Y5IrAu4 (space group P4/mmm) | ML-r2SCAN meta-GGA | energy of formation including the spin-orbit interaction: -0.91 eV/atom
Sc3N2P (space group P-3m1) | ML-r2SCAN meta-GGA | longitudinal sound velocity v_L: 8.90 km s⁻¹
Al0.6875Ga0.3125As0.375P0.625/In0.375Al0.625P, pseudomorphic on GaAs(001) | ML-HSE06 + spin-orbit coupling | estimated bandgap of Al0.6875Ga0.3125As0.375P0.625: 1.86 eV
Cs2AgP2O7 (space group Cc) | ML-r2SCAN+U | shear sound velocity: 1.84 km s⁻¹